Within ML-HSE06 + spin-orbit coupling, GaSb$_{0.0625}$As$_{0.9375}$/InP, strained to GaAs (110) (remark: this method failed a lab check) is found to have a hole barrier from the first layer into the second of 0.33 eV.

ZnTe/Mg$_{0.75}$Hg$_{0.25}$Se, strained to InP (110) was studied in ML-HSE06 + spin-orbit coupling (remark: this method failed a lab check), where its hole barrier from the first layer into the second equals 1.32 eV.